Values estimated by a neural network for real and hypothetical materials (not calculations):

a-Zr0.39Se0.27Te0.24Ga0.1 | ML-r2SCAN+rVV10 (remark: a learned potential made the glass) | formation energy: -0.85 eV/atom